crystal  space group  system  theory  result
BiSb3Te3S3  Cm  (20-1) surface  ML-r2SCAN+rVV10  surface energy σ 0.27 J m-2
triclinic CuTa2O6  #2  -  ML-DFT-r2SCAN  formation energy -2.55 eV/atom